Estimated by a model fitted to DFT

Crystal; Symmetry; System; Method; Remark; Result
α-quartz SiO2; -; Cd on Si's site next to P on Si's site; ML-estimated HSE06; shallow levels aren't counted; ε(-1/-3) above the valence band maximum 7.41 eV
β-Ga2O3; -; N atom at an interstitial site beside a Ga_i interstitial; ML-estimated HSE06; shallow levels aren't counted; transition level above valence band (+2/0) 4.09 eV
SiC; F-43m; Co migration by the interstitial mechanism, 3C, charge +2; ML-estimated r2SCAN; -; long-range migration barrier 2.52 eV
ZrN; Fm-3m; substitutional Fe on the N sublattice diffusing with a N vacancy, rock-salt; ML-predicted r2SCAN; -; migration energy 3.83 eV
alpha-Ge; -; nearest-neighbor pair of an extra, interstitial F atom and Ag on the Ge site; ML-estimated HSE06; shallow levels aren't counted; depth of the -1/-2 level below the CBM 0.28 eV
wurtzite GaN; -; extra, interstitial H atom beside a P atom occupying a Ga site; ML-estimated HSE06; -; binding energy (positive if they attract) (between neutral defects) 2.23 eV
YOF; R-3m; interstitial Fe atom carrying total charge +2, rhombohedral; estimated r2SCAN; -; diffusion barrier 2.27 eV
Y2O3; -; +1 state of As on the O site paired with a O vacancy, bixbyite; surrogate r2SCAN; -; hopping barrier for long-range diffusion 2.3 eV
AlN; -; Ta_Al + V_Al complex, q = -2, wurtzite; surrogate HSE06; -; diffusion barrier 2.78 eV
fluorite CeO2; -; one Mn atom in an interstitial position and one Ti atom in place of a host Ce atom on neighbouring sites; ML-predicted HSE06; shallow levels aren't counted; transition level above valence band (+4/+3) 1.32 eV
monoclinic HfO2; -; N_i-N_i pair; estimated HSE06; -; binding energy, neutral complex from neutral partners 1.87 eV
hexagonal La2O3; -; Pd_i in charge state +2; surrogate r2SCAN; -; rate-limiting migration barrier 1.49 eV
AlAs; -; mobile interstitial C with charge +2, zinc-blende; estimated HSE06; -; activation energy for migration 1.01 eV
bixbyite In2O3; Ia-3; Zn in place of one In atom beside substitutional La on the In sublattice; surrogate HSE06; -; binding energy at E_F = the host's own trapped hole's level 0.28 eV
HfZrO4; Pc; 1NN complex of a vacant Hf site with a single Ta atom replacing Zr, an ordered alloy; estimated HSE06; -; binding energy (positive if they attract) (Ta_Zr(+1) + v_Hf(-4) → Ta_Zr–v_Hf(-3)) 0.93 eV
monoclinic ZrO2; P21/c; substitutional Mg on the Zr site directly beside O at an interstitial site; ML-predicted HSE06; -; defect-pair binding energy for Mg_Zr(0) + O_i(0) → Mg_Zr–O_i(0) 1.25 eV
θ-Al2O3; -; interstitial Li as a nearest neighbour of the O vacancy; estimated HSE06; -; binding energy (positive if they attract) (v_O(0) + Li_i(+1) → v_O–Li_i(+1)) 0.56 eV
In0.5Ga0.5As, with In and Ga in alternate (001) planes (the real alloy is mostly random); -; S on As's site next to Sr on Ga's site; surrogate HSE06; -; binding energy (positive if they attract) (S_As(+1) + Sr_Ga(-1) → S_As–Sr_Ga(0)) 0.78 eV
sphalerite ZnTe; -; nearest-neighbor pair of a phosphorus atom occupying a tellurium site and substitutional calcium on the zinc sublattice; surrogate HSE06; -; pair binding energy (Ca_Zn(0) + P_Te(-1) → Ca_Zn–P_Te(-1)) 0.25 eV
diamond cubic Si; Fd-3m; N on Si's site next to interstitial Mn; estimated HSE06; shallow levels aren't counted; transition level above valence band (+1/0) 0.54 eV
alpha-SnO; -; nearest-neighbor pair of scandium on the tin site and beryllium replacing a tin atom; ML-estimated HSE06; -; association energy for Be_Sn(0) + Sc_Sn(+1) → Be_Sn–Sc_Sn(+1) 0.28 eV
c-BN; -; Ga_N-Fe_i complex; surrogate HSE06; -; defect-pair binding energy for Ga_N(-1) + Fe_i(+1) → Ga_N–Fe_i(0) 2.59 eV
rock-salt TaC; -; vacancy-assisted In on Ta sites (with V_Ta); surrogate r2SCAN; -; migration barrier 4.76 eV
wurtzite BeO; -; Be vacancy directly beside substitutional Br on the O site; surrogate HSE06; -; binding energy with pair and constituents neutral 9.9 eV
β-Si3N4; -; 1NN complex of Al on the Si sublattice with substitutional Sn on the Si site; estimated HSE06; -; binding energy (positive if they attract) (Al_Si(-1) + Sn_Si(-2) → Al_Si–Sn_Si(-3)) -0.82 eV
CdTe; F-43m; +1 state of interstitial Zr, zinc-blende; estimated r2SCAN; -; activation energy for migration 1.21 eV
bixbyite Sc2O3; -; 1NN complex of Ti on the Sc sublattice with the Ge-on-Sc substitution; ML-predicted HSE06; shallow levels aren't counted; transition level above valence band (0/-1) 4.27 eV
rhombohedral LaAlO3; -; I on interstitial sites in the +1 charge state; estimated r2SCAN; -; migration energy 1.37 eV
zinc-blende SiGe; F-43m; substitutional Pd on the Ge site next to a single B atom replacing Ge, an ordered alloy; estimated HSE06; shallow levels aren't counted; thermodynamic -1/-2 level above the valence band 0.84 eV
crystalline InGaZnO4, with Ga and Zn ordered in rows; -; nearest-neighbour configuration of Sn substituting for Ga and Sr at a site normally held by In; estimated HSE06; -; binding energy for Sn_Ga(+1) + Sr_In(0) → Sn_Ga–Sr_In(+1) 0.05 eV
garnet Y3Al5O12; -; +4 state of interstitially diffusing Sn; ML-HSE06; -; rate-limiting migration barrier 1.68 eV
rutile GeO2; P42/mnm; K-on-Ge substitution as a nearest neighbour of interstitial Fe; ML-HSE06; shallow levels aren't counted; +1/0 charge-state transition energy above the VBM 1.32 eV